Li2SnO3 [Cmc21], Li on Sn's site / ML-DD-RSH-CAM (remark: further charges may be stable) / ε(0/-) − E<sub>v</sub> 3.82 eV